Compound, Symmetry, Theory, Formation energy from the elements [eV per atom]
monoclinic CsZrBO₄, #11, ML-r2SCAN, -2.95